Estimated by a model fitted to DFT

P42/mnm TaO2(100) on Fm-3m Co2MnGe(110) by ML-predicted r²SCAN+rVV10 -> work of separation 1.52 J/m²
α-Ti3AlC2(0001)/tetragonal NbPd3(001) junction by ML-predicted r²SCAN+rVV10 -> work of separation 4.74 J/m²
Cmcm TiSi2(010) on C2/m MgV2O6(10-1) by ML-predicted r²SCAN+rVV10 (remark: this method failed a lab check: work of separation) -> work of separation 2.02 J/m²
hexagonal PtSb(10-10)/hexagonal NbN(10-11) junction by ML-predicted r²SCAN+rVV10 -> work of separation 2.29 J/m²
cubic Co2MnSi(110)/tetragonal MoSi2(110) junction by ML-predicted r²SCAN+rVV10 -> work of separation 3.98 J/m²
P21/c LaTaO4(001) on Pm-3m KHgF3(110) by ML-predicted r²SCAN+rVV10 -> work of separation 1.21 J/m²
R-3 Mo3Te4(10-11) on I4/mmm CaO2(001) by ML-predicted r²SCAN+rVV10 (remark: this method failed a lab check: work of separation) -> work of separation 0.33 J/m²
I4/mmm CsAuCl3(112) on Fm-3m ZrO2(110) by ML-predicted r²SCAN+rVV10 -> work of separation 0.44 J/m²